Within ML-r²SCAN, a (100) slab of EuGd(PO₄)₂ (I4̄m2) is found to have an ionisation energy of 7.28 eV.
Within ML-r²SCAN, a (0001) slab of molybdenum dibromide dioxide (MoO₂Br₂) (R32) is found to have an ionisation energy of 7.25 eV.
A (100) slab of BaCdSi₂P₄ (I4̄) was studied in ML-r²SCAN+rVV10, where its ionisation energy equals 4.88 eV.
Within ML-r²SCAN+U, a (001) slab of Ca₅FeO₆ (C2/m) is found to have an ionisation energy of 3.10 eV.
Within ML-r²SCAN+rVV10, the (110) surface of Ba3Al2As4 (Pnnm) is found to have an ionisation energy of 2.89 eV.
Within ML-r²SCAN, a (001) slab of bismuth pyrotitanate (Bi₂Ti₂O₇) (C2/m) is found to have an ionisation energy of 5.48 eV.
Within ML-r²SCAN+rVV10, a (101) slab of Rb₂CuPd₂S₄ (Fmmm) is found to have an ionisation energy of 4.03 eV.
A (111) slab of C₄H₁₀N₁₄O₃ (P1̄) was studied in ML-r²SCAN+rVV10, where its ionisation energy equals 6.34 eV.
A (011) slab of Na₂TiS₃ (Cmcm) was studied in ML-r²SCAN+rVV10, where its ionisation energy equals 5.44 eV.
Within ML-r²SCAN+rVV10, a (0001) slab of RbCrSe₂ (R3̄m) is found to have an ionisation energy of 1.41 eV.
Within ML-r²SCAN, a (101) slab of KTmIrO₄ (Pnma) (remark: 4f levels left out) is found to have an ionisation energy of 3.05 eV.
A (011) slab of Cs₂SH (Cmcm) was studied in ML-r²SCAN, where its ionisation energy equals 2.62 eV.
The (201) surface of CdAl2Se2S2 (Cccm) was studied in ML-r²SCAN, where its ionisation energy equals 6.42 eV.
The (111) surface of Sn3SiO5 (Pbcm) was studied in ML-r²SCAN, where its ionisation energy equals 4.94 eV.
Within ML-r²SCAN, a (010) slab of C₈H₁₄NO₇V (P1̄) is found to have an ionisation energy of 5.95 eV.
The (11-20) surface of Al3TaN4 (P63mc) was studied in ML-r²SCAN, where its ionisation energy equals 4.09 eV.
Within ML-r²SCAN, a (010) slab of molybdic oxide (MoO₃) (Pnma) is found to have an ionisation energy of 8.75 eV.
Within ML-r²SCAN+rVV10, the (001) surface of NiGa2O4 (P4122) is found to have an ionisation energy of 6.02 eV.
Within ML-r²SCAN, a (101) slab of lithium carbide (Li₂C₂) (Immm) is found to have an ionisation energy of 5.69 eV.
Within ML-r²SCAN, a (311) slab of Sc₃Ta₃FeSn₄SbO₂₄ (F222) is found to have an ionisation energy of 6.69 eV.
A (001) slab of Ba₆Cu₃N₅ (P4₂mc) was studied in ML-r²SCAN, where its ionisation energy equals 1.77 eV.
Within ML-r²SCAN, a (201) slab of disodium dichromate (Na₂Cr₂O₇) (P1̄) is found to have an ionisation energy of 7.67 eV.
Within ML-r²SCAN, a (0001) slab of calcium orthogermanate (Ca₂GeO₄) (P3̄m1) is found to have an ionisation energy of 4.56 eV.
Within ML-r²SCAN, a (001) slab of Ge(PO₄)F (P4/n) is found to have an ionisation energy of 9.37 eV.